ML-r2SCAN+rVV10 with HSE06 band edges gives cubic RbCl(110) on tetragonal TlInTe₂(110) a VBO (film relative to the substrate) of -3.15 eV.

ML-DFT (r2SCAN) gives UMnGe₂ (#71) a G of 59 GPa.

ML-r2SCAN+rVV10 predicts that CuPd(110)/W-terminated W₂B(001) (remark: this method failed a lab check) has a work of separation (WoS) of 4.79 J/m².

ML-DFT (r2SCAN) gives the Ni₂Ge/4H-SiC(0001̄) contact an interfacial energy per unit area (γ_int) of 1.42 J/m².

ML-r2SCAN+rVV10 predicts that the CrOBr bilayer (remark: this method failed a lab check) has an interlayer separation energy of 0.251 J/m².

ML-r2SCAN with HSE06 band edges predicts that the point defect Pm_Zn in Zn₄SeS₃ (#215) (remark: further charges may be stable; 4f levels left out) has a (+/0) CTL above the VBM of 2.97 eV.

ML-r2SCAN+rVV10 gives melt-quenched amorphous Ca₃₅.₉Ti₈.₄Al₂.₃O₄₈.₁N₅.₃ (remark: a learned potential made the glass) a Young's modulus E of 77 GPa.

ML-r2SCAN+D3 predicts that melt-quenched amorphous gallium-germanium-arsenic-tellurium-selenium (11 at.% Ga, 25 at.% Ge, 11 at.% As, 9 at.% Te and 44 at.% Se) (remark: a learned potential made the glass) has an energy of formation (E_form) of -0.20 eV atom⁻¹.

ML-r2SCAN+rVV10 gives tetragonal TiAl₃(101) on hexagonal TaSi₂(0001) (remark: this method failed a lab check) a work of interfacial separation of 3.84 J/m².

ML-DFT (r2SCAN) predicts that NdPtIn₂ (#71) has a formation enthalpy of -0.86 eV atom⁻¹.

ML-DFT (r2SCAN) predicts that OCoTaCu (#99) has a bulk elastic modulus of 186 GPa.

ML-DFT (r2SCAN) gives the Zr₅Te₄/GaN(0001̄) contact an interfacial energy per unit area (γ_int) of 0.49 J/m².